Machine-learning estimates, not calculations

When Fm-3m ScB12(100) on P63/mmc Li3As(0001) is calculated with surrogate r2SCAN+rVV10 (remark: this method failed a lab check: work of separation), the interface separation energy is 1.5 J/m^2.
We ran surrogate r2SCAN+rVV10 on P63/mmc ZrNi3(10-10) on P63/mmc Hf2S(10-10) and found that its interface separation energy is 3.4 J/m^2.
When Pm-3m NdB6(111) on Fm-3m LaSe(100) is calculated with surrogate r2SCAN+rVV10, the interface separation energy is 1.2 J/m^2.
When CuAl(11-2) [C2/m]/HfO2(110) [Pca2_1] is calculated with surrogate r2SCAN+rVV10 (remark: this method failed a lab check: work of separation), the interface separation energy is 1.8 J/m^2.
We ran surrogate r2SCAN+rVV10 on AgMg(110) on RuO2(101) (rutile structure) (remark: this method has passed no lab check, and failed one on pairs that react) and found that its work of interfacial separation per unit area is 2.5 J/m^2.
When Mo3Si(110) [Pm-3n]/ThRh3(100) [Pm-3m] is calculated with surrogate r2SCAN+rVV10, the interface separation energy is 5.3 J/m^2.
When PrMg2(100) [Fd-3m]/TiW(100) [Fd-3m] [bcc (100)] is calculated with surrogate r2SCAN+rVV10, the interface separation energy is 2.7 J/m^2.
We ran surrogate r2SCAN+rVV10 on Nb2GaC(10-10) [P6_3/mmc]/Si2N2O(100) [Cmc2_1] (remark: this method failed a lab check: work of separation) and found that its interface separation energy is 2 J/m^2.
We ran surrogate r2SCAN+rVV10 on MoB(112) (α-MoB type) with a CoAl(110) overlayer (remark: this method has passed no lab check, and failed one on pairs that react) and found that its work of interfacial separation per unit area is 4 J/m^2.
When P4/nmm PbClF(001) on P-62m SrAs(10-10) is calculated with surrogate r2SCAN+rVV10, the interface separation energy is 0.9 J/m^2.
We ran surrogate r2SCAN+rVV10 on LaMg(100) [Pm-3m]/WC(10-10) [P-6m2] and found that its interface separation energy is 3.9 J/m^2.
We ran surrogate r2SCAN+rVV10 on NbO(110) (niobium monoxide type) with a Zr(0001) overlayer (remark: this method has passed no lab check, and failed one on pairs that react) and found that its work of interfacial separation per unit area is 3.8 J/m^2.
We ran surrogate r2SCAN+rVV10 on HfW2(111) [Fd-3m]/Pt(111) [Fm-3m] and found that its interface separation energy is 6.3 J/m^2.
We ran surrogate r2SCAN+rVV10 on P4/mbm Nb3B2(110) on P63/mcm Zr5Si3(10-10) and found that its interface separation energy is 5 J/m^2.
We ran surrogate r2SCAN+rVV10 on Ti(0001) [P6_3/mmc]/Cu2HgSiTe4(001) [I-42m] (remark: this method failed a lab check: work of separation) and found that its interface separation energy is 2.6 J/m^2.
When Fm-3m ThN(100) on Pnma NaMgF3(001) is calculated with surrogate r2SCAN+rVV10 (remark: this method failed a lab check: work of separation), the interface separation energy is 0.8 J/m^2.
When TiSi(210) [Pnma]/NbTe2(20-1) [C2/m] is calculated with surrogate r2SCAN+rVV10, the interface separation energy is 0.8 J/m^2.
We ran surrogate r2SCAN+rVV10 on W(110) [Im-3m]/KAgO(110) [I4/mmm] (remark: this method failed a lab check: work of separation) and found that its interface separation energy is 1.3 J/m^2.
We ran surrogate r2SCAN+rVV10 on NbAs(001) [I4_1md]/BaSe(100) [Fm-3m] (remark: this method failed a lab check: work of separation) and found that its interface separation energy is 1.3 J/m^2.
When Fm-3m LiF(100) on Fm-3m CdF2(110) is calculated with surrogate r2SCAN+rVV10, the interface separation energy is 0.7 J/m^2.
We ran surrogate r2SCAN+rVV10 on FeNi3(111) [Pm-3m]/ZnTe(111)B [F-43m] (remark: this method failed a lab check: work of separation) and found that its interface separation energy is 1.7 J/m^2.
We ran surrogate r2SCAN+rVV10 on LiRhO2(0001) [R-3m]/Cu2O(111) [Pn-3m] and found that its interface separation energy is 1 J/m^2.
When MoB(001) [I4_1/amd]/BeO2H2(001) [P2_12_12_1] is calculated with surrogate r2SCAN+rVV10 (remark: this method failed a lab check: work of separation), the interface separation energy is 0.8 J/m^2.
When Hf3Ge2(110) [P4/mbm]/Li2PdO2(001) [Immm] is calculated with surrogate r2SCAN+rVV10 (remark: this method failed a lab check: work of separation), the interface separation energy is 1.9 J/m^2.